Surrogate-model predictions

crystal  system  theory  pair binding energy (Ca_Hf(-1) + N_O(+3) → Ca_Hf–N_O(+2)) [eV]
polar orthorhombic HfO2  nitrogen in place of one oxygen atom beside calcium replacing a hafnium atom  surrogate HSE06  2.27